Estimates, from a fitted model

For each compound: ML-estimated volume per atom [Å³]; ML-estimated enthalpy of formation [eV/atom]; ML-estimated highest phonon frequency [cm⁻¹]
V₆Er₂Na₆O₂₁, 14.2, -2.64, 935
LuNO₂F₄, 13.2, -2.28, 1517
Na5AgSi2S7, 22, -1.13, 571
Al₈Ce₂₁Sb₇C₁₂, 23, -0.71, 560
Cs₂KCl₆Au, 32, -1.53, 334
Cs3AlSb2 (space group P21/c), 44, -0.58, 316
Nb3IrC4, 11.1, -0.42, 716
H₂ZrS₃, 19.6, -0.94, 1991
FeTlCl₄ (space group Pnna), 27, -1.11, 368
BC₄S₄Ga₂Cl₂F₄, 19.1, -0.93, 1758
BaNb₄As₃CoSb, 20, -0.66, 313
YbH₇Si₂P₂O₈ (space group P1̄), 10.8, -1.92, 2781
IrAg₂Sc₂H₁₀O₁₁, 9.7, -1.43, 2968
Pd₅KSe₈, 22, -0.41, 268
VCsSb₂S₈, 27, -0.58, 486
ZnH₅CN₂O, 9.4, -0.47, 3489
Ce₂CCo₂Sn₂, 19.3, -0.58, 505
Co₃YN₄, 10.5, -0.45, 720
K1.5Rb1.5YF6, 19.7, -3.56, 466
MgH14C6, 8.6, -0.14, 3217
NaZn2Ti2C4Cl2O24, 14.9, -1.34, 1661
SbSe₇IF₆, 24, -0.97, 471
ZnBa₄Si₂N₆, 17.3, -1.07, 905
Y3HfCo7, 15.8, -0.29, 274
Ag₂ErKS₂O₉, 13.8, -1.90, 1150
CoFe₂H₄Ge₄N₂O₆, 12.4, -0.99, 1799
TiCo4P2, 11.5, -0.74, 452
Sn₃ZnBaO₈, 13.5, -2.15, 773
Os2BaTe2O11 (space group P-1), 14.9, -1.46, 873
Er5Mg5Co12Fe4Si6, 14.7, -0.43, 403
HfHP2O3Cl6, 23, -1.69, 1606
SnZn₂KSb₃, 29, -0.24, 203